{"compound": "CdBeS2 (cadmium beryllium sulfide)", "space_group": "I-42d, No. 122", "system": "at a temperature of 300 K", "method": "ML-DFT (r2SCAN)", "κL (isotopically pure) [W/(m K)]": 9.4}
{"compound": "I4/mmm BaO2(001) on I41/amd TiO2(112)", "method": "ML-r2SCAN+rVV10 with HSE06 band edges", "valence band offset of BaO2 with respect to TiO2 [eV]": 2.49}
{"compound": "a-Si–As–Se–S (32 at.% Si, 24 at.% As, 36 at.% Se and 8 at.% S)", "method": "ML-r2SCAN+rVV10", "remark": "a learned potential made the glass", "ρ [g/cm³]": 3.38}
{"compound": "As14H14Cl2N2OZn", "space_group": "P-1, No. 2", "method": "ML-r2SCAN+rVV10", "hole mass [m0]": 4.1}
{"compound": "ZnBeSe2 (zinc beryllium selenide)", "space_group": "I-42d, No. 122", "method": "ML-HSE06, on the structure from HSEsol", "high-frequency dielectric constant (HSE06)": 5.85}
{"compound": "Mg3TiO4 (magnesium titanium oxide)", "space_group": "I4/mmm, No. 139", "system": "(310) surface plane", "method": "ML-DFT (r2SCAN)", "ionisation energy [eV]": 1.92}
{"compound": "Sr6AgAuSe4S3", "space_group": "P-1", "system": "(01-1) surface, from the bulk band edges", "method": "ML-DFT (r2SCAN)", "ionisation energy [eV]": 4.31}
{"compound": "amorphous Sn84Ge16 oxide", "method": "ML-DFT (r2SCAN)", "remark": "a learned potential made the glass", "ε(0)": 14.0}
{"compound": "a-Si–P–C–N (37 at.% Si, 15 at.% P, 9 at.% C and 39 at.% N, ρ = 2.107 g/cm³)", "method": "ML-r2SCAN+rVV10", "remark": "a learned potential made the glass", "formation energy per atom (E_form) [eV per atom]": -0.52}
{"compound": "amorphous K57Si43 oxide", "method": "ML-r2SCAN+rVV10", "remark": "a learned potential made the glass", "ρ [g/cm³]": 2.50}
{"compound": "interface of GaAs with AlxGa1−xSb (x = 0.8125), strained to GaAs (110)", "method": "ML-HSE06+SOC", "remark": "this method failed a lab check", "valence band offset of GaAs with respect to Al0.8125Ga0.1875Sb [eV]": -0.84}
{"compound": "cubic CaS(100)/γ-KNO3(11-20)", "method": "ML-r2SCAN+rVV10 with HSE06 band edges", "valence band offset of CaS with respect to KNO3 [eV]": 3.01}